Surrogate-model predictions for real and hypothetical materials:

ML-DFT-r2SCAN predicts that SrHf6Zn8Ga3 intermetallic (Immm) has an interband ε2 at 1.25 eV of 26.9.

ML-r2SCAN shifted to the HSE06 gap predicts that perovskite lanthanum tungsten nitride has a zero-frequency electronic birefringence Δn(0) of 0.37.

ML-DFT-r2SCAN predicts that ZrW2Rh intermetallic (Pmmm) has an interband ε2 at 5 eV of 15.4.

ML-DFT-r2SCAN predicts that MgZrAlCo (R-3m) has an absorption cross section per unit volume of a small sphere in water from 700 to 1350 nm of 4.60 μm²/μm³.

ML-DFT-r2SCAN predicts that CdK2GeSe2S2 (Fmm2) (evaluated at temperature T = 300 K) has a κL along c of 1.11 W/(m K).

ML-DFT-r2SCAN predicts that Rh3NSn2 (C2/m) has a cell volume per atom of 15.6 Å3/atom.

ML-r2SCAN shifted to the HSE06 gap gives CsRhSe2O8 (P-3) a direct-transition absorption onset at α = 10 × 10⁴ cm⁻¹ of 4.46 eV.

ML-DFT-r2SCAN predicts that CuCo4Zn7MgBa2 (P4/mbm) has an average interband contribution to Im(ε) in the 800–2500 nm range of 36.8.

ML-r2SCAN+rVV10 predicts that C7H10Al3FNS12P3 (P-1) has an estimated change in band gap per unit volumetric strain of 0.57 eV.

ML-DFT-r2SCAN predicts that gallium iridium selenide (GaIrSe3) (C2/m) (evaluated at temperature T = 300 K) has a median mean free path of heat-carrying phonons of 124 nm.

ML-DFT-r2SCAN predicts that ordered Mg0.2Zn0.8S (P3m1) has a maximum thickness-shear electromechanical coupling coefficient k² of 1.7 %.

ML-DFT-r2SCAN gives TiCo2B3 (Pnma) an elastic stiffness C44 of 192.4 GPa.